Output of a DFT surrogate for materials that may not exist (not simulated directly)

| formula | symmetry | system | theory | ionization energy [eV] |
|---|---|---|---|---|
| bismuth scandium oxide BiSc3O6 | Pmc2_1 | (010) facet, from the bulk band edges | ML-HSE06 | 6.36 |